# Surrogate-model predictions for known or invented materials (not first-principles results)

When cubic LiI(110) with a hexagonal Sr(101̄0) overlayer is calculated with ML-r2SCAN+rVV10, the dipole potential step across the interface is 0.19 eV.